Learned estimates of DFT results for materials that may not exist.

We ran ML-r²SCAN+rVV10 on the (102) surface of HfF4 [I4/mmm] and found that its specific surface energy is 0.57 J/m2.
We ran ML-HSE06 with spin–orbit coupling on In0.4375Al0.5Ga0.0625As/In0.375Ga0.625As0.8125Sb0.1875 on InP(110) (remark: this method failed a lab check) and found that its conduction band step from the first layer to the second layer is -0.39 eV.
When LuMgGaO$_4$ [C2/m] is calculated with ML-r2SCAN meta-GGA, the modulus of rigidity is 74 GPa.
We ran ML-r²SCAN+rVV10 on amorphous In$_{0.61}$S$_{0.34}$Te$_{0.05}$ (remark: a learned potential made the glass) and found that its E-modulus is 40.0 GPa.
We ran ML-r2SCAN meta-GGA on Cu$_5$Au$_3$Te [Cmcm] and found that its formation enthalpy is 0.00 eV per atom.
We ran ML-HSE06 with spin–orbit coupling on the interface of Al$_{0.8125}$Ga$_{0.1875}$As$_{0.625}$Sb$_{0.375}$ with In$_{0.625}$Al$_{0.375}$As$_{0.875}$Sb$_{0.125}$, (001) orientation, at the in-plane lattice constant of InP (remark: this method failed a lab check) and found that its valence band step from the second layer to the first layer is -0.04 eV.
We ran ML-PBEsol with spin–orbit coupling on Y$_3$Ti$_3$Cu$_4$Ge$_2$B [P4/mmm] and found that its ρ(300 K) is 93 μΩ cm.
When a Mg atom occupying a Ga lattice site (MgGa) in ordered Ga$_{0.5}$Al$_{1.5}$O$_3$ [P$\bar{1}$] is calculated with ML-HSE06 hybrid DFT (remark: further charges may be stable), the acceptor ionization energy (0/-1) is 0.96 eV.
When Fm-3m LiBr(100) on Pm-3m KNiF3(110) is calculated with ML-r²SCAN+rVV10 with HSE06 band edges, the valence band step from the substrate to the film is 1.78 eV.
We ran ML-DFT (PBEsol) on the (101) surface of NbNi2Sn [I4/mmm] and found that its E$_{vac}$ − E$_F$ is 4.75 eV.
When Co2MoSn [Fm-3m] is calculated with ML-r2SCAN meta-GGA, the ρ(300 K) is 57 μΩ cm.
When YTePt$_2$Bi$_2$ [I$\bar{4}$2d] is calculated with ML-r2SCAN meta-GGA, the estimated energy gap is 0.00 eV.
We ran ML-r2SCAN meta-GGA on FeCoSb$_{12}$O$_8$ [P4$_2$/nmc] and found that its effective mass of a hole (m*$_h$) is 1.59 m_e.
We ran ML-DD-RSH-CAM with spin-orbit coupling on Ba$_3$(AsO$_4$)$_2$ [R$\bar{3}$m] and found that its estimated energy gap is 8.27 eV.
We ran ML-r²SCAN+rVV10 on C$_6$H$_6$N$_2$O$_8$U [Pc] and found that its effective mass of a hole (m*$_h$) is 11.5 m_e.
When amorphous S$_{0.53}$Te$_{0.41}$Ge$_{0.06}$ is calculated with ML-r²SCAN with HSE06's shift (remark: a learned potential made the glass; this method failed a lab check), the estimated E$_{Tauc}$ is 0.92 eV.
We ran ML-r²SCAN+rVV10 on CoGe (100) [C2/m]/MgI$_2$ (01$\bar{1}$1) [P$\bar{3}$m1], fit 3 (remark: this method failed a lab check) and found that its work of interfacial separation is 0.61 J/m2.
We ran ML-r2SCAN meta-GGA on TaRu$_6$Ag$_5$ [Cmmm] and found that its incompressibility is 174 GPa.
We ran ML-r²SCAN+rVV10 on CsSnBi [P6$_3$mc] and found that its electron effective mass m* is 0.188 m_e.
We ran ML-r²SCAN+rVV10 with HSE06 band edges on AgAlO$_2$ (10$\bar{1}$0) [P6$_3$/mmc] on ZrS$_2$ (0001) [P$\bar{3}$m1] and found that its valence band step from the substrate to the film is 0.23 eV.
We ran ML-r²SCAN+rVV10 with HSE06 band edges on 1L GaSe supported on NiSi$_2$ (110) (remark: this method failed a lab check) and found that its n-type Schottky barrier height is 1.31 eV.
When Mg9Ge2S8 [R3m] is calculated with ML-HSE06+D3, the estimated energy gap is 1.17 eV.
We ran ML-r2SCAN meta-GGA on PdAl2 [I41/amd] and found that its ρ(300 K) is 11.3 μΩ cm.
When Hf$_2$VIn(001) [P4/mmm] is calculated with ML-BEEF-vdW, on RPBE's structures, the H adsorption energy (BEEF-vdW) is -0.72 eV.